Machine-learning estimates, not calculations

compound; functional; remark; work of separation [J/m²]
film of CuZn(110) on PtSi(210); ML-predicted r2SCAN+rVV10; this method has passed no lab check, and failed one on pairs that react; 2.4
Pm-3m PrB6(111) on P-3m1 Ba5Nb4O15(0001); ML-predicted r2SCAN+rVV10; this method failed a lab check: work of separation; 0.9
cubic AlP(111)A covered by trigonal HfSe2(0001); ML-predicted r2SCAN+rVV10; -; 0.5
Cmc21 Al4CO4(010) on R-3m Ba2NF(10-14); ML-predicted r2SCAN+rVV10; -; 0.5
Pbcn FeAl3Si2(110) on Pm-3m RuAl(110); ML-predicted r2SCAN+rVV10; -; 3.6
Ce(001) on Li2O(111) (antifluorite structure); ML-predicted r2SCAN+rVV10; this method failed a lab check: a work of adhesion's change between two substrates; 0.7
tetragonal Sr2ZnN2(001) covered by η′-Cu6Sn5(001); ML-predicted r2SCAN+rVV10; this method failed a lab check: work of separation; 1
rhombohedral ZnSnF6(01-12) covered by cubic Ge(110); ML-predicted r2SCAN+rVV10; -; 0.6